Machine-learning estimates, not calculations

Calculations on the nearest-neighbour configuration of the Co interstitial and the C-on-O substitution in HfZrO4 (Pc) (an ordered alloy) with estimated HSE06 yield a complex binding energy with E_F at mid-gap of 0.72 eV.
With ML-estimated r2SCAN, we obtain for P migration by the interstitial mechanism in SiC (F-43m) (3C, charge +2) a migration barrier of 2.19 eV.
Calculations on Be on the Sn site paired with a H_i interstitial in litharge-type SnO with ML-HSE06 yield a binding energy of the pair in charge state 0 of 0.81 eV.
Calculations on the +1 state of Zn on interstitial sites in SiGe (F-43m) (ordered zinc-blende) with ML-predicted r2SCAN yield a migration enthalpy of 0.46 eV.
Calculations on F_O with a neighbouring V_O in charge state +3 in anatase TiO2 with surrogate HSE06 yield an energy barrier for diffusion (excluding formation) of 1.19 eV.
With ML-HSE06, we obtain for one Sn atom in place of a host Ga atom with the F_i defect as its nearest neighbour in wurtzite GaN an energy gain upon Sn_Ga(+1) + F_i(+1) → Sn_Ga–F_i(+2) of -0.59 eV.
Calculations on Mg on Ga's site next to interstitial H in zinc-blende GaSb with estimated HSE06 yield a binding energy (positive if they attract) (Mg_Ga(-1) + H_i(+1) → Mg_Ga–H_i(0)) of 0.5 eV.
With estimated HSE06, we obtain for the Ti_Ga-N_i complex in zinc-blende GaAs (remark: shallow levels aren't counted) a (+1/0) level measured from the valence band maximum of 0.14 eV.
With ML-predicted HSE06, we obtain for a single Re atom replacing La immediately neighbouring the Ta_La substitutional defect in hexagonal La2O3 (P-3m1) (remark: shallow levels aren't counted) a (+3/+2) level measured from the valence band maximum of 3.52 eV.
With estimated HSE06, we obtain for an interstitial F atom paired with interstitial Co at nearest-neighbour distance in orthorhombic Si2N2O a neutral complex dissociation energy of 5.18 eV.
Calculations on the 0 state of mobile interstitial C in GeO2 (P42/mnm) (rutile) with surrogate r2SCAN yield a migration energy of 1.85 eV.
Calculations on one Cl atom in an interstitial position paired with the Mg-on-Al substitution at nearest-neighbour distance in α-Al2O3 with ML-estimated HSE06 yield a binding energy of the +2 complex of 0.93 eV.
With ML-predicted HSE06, we obtain for substitutional O on the N sublattice paired with substitutional P on the B sublattice in h-BN (P63/mmc) a binding energy (positive if they attract) (Fermi level at the valence band's top) of -3.19 eV.
With surrogate HSE06, we obtain for one Nb atom in place of a host Hf atom and the Li-on-Hf substitution on neighbouring sites in monoclinic HfO2 a binding energy (positive if they attract) (Fermi level at the conduction band's bottom) of -0.55 eV.
Calculations on the first-neighbour pair formed by the N_O substitutional defect and one Mg atom in place of a host Si atom in zircon (ZrSiO4) with ML-predicted HSE06 yield a defect-pair binding energy for Mg_Si(0) + N_O(+4) → Mg_Si–N_O(+4) of 4.32 eV.
Calculations on Bi at a C site next to Sc replacing a C atom in diamond with estimated HSE06 yield a pair binding energy for a Fermi level at the valence band's top of 3.41 eV.
Calculations on interstitial Br in the -1 charge state in SiO2 (P3221) (α-quartz) with ML-predicted r2SCAN yield a long-range migration barrier of 0.26 eV.
With estimated HSE06, we obtain for F on O's site next to interstitial K in B4 ZnO a neutral binding energy of -0.5 eV.
Calculations on Mg in place of one Zr atom next to substitutional S on the O sublattice in monoclinic ZrO2 with ML-HSE06 yield a pair binding energy at total charge 0 of 1.92 eV.
Calculations on the Hf_Zn-Ti_Zn complex in zinc-blende ZnTe with ML-predicted HSE06 (remark: shallow levels aren't counted) yield a E(+3/+2) − E_VBM of 0.16 eV.
With ML-predicted HSE06, we obtain for Sn on In's site next to interstitial Co in bixbyite In2O3 (Ia-3) (remark: shallow levels aren't counted) a +3/+2 level, VBM-referenced of 1.54 eV.
With surrogate HSE06, we obtain for a complex of P substituting for In and Si on the In site in CuAu-type InGaAs2 (an ordered alloy) an equilibrium binding energy at mid-gap of -0.31 eV.
With surrogate HSE06, we obtain for one Mg atom in place of a host Ga atom adjacent to one Mo atom in place of a host Ga atom in β-Ga2O3 a binding energy of the pair in charge state 0 of 0.48 eV.
With surrogate HSE06, we obtain for a complex of interstitial Fe and one Hf atom in place of a host Al atom at nearest-neighbour separation in wurtzite AlN (P63mc) (remark: shallow levels aren't counted) an energy of the 0/-1 transition below the conduction band bottom of 0.4 eV.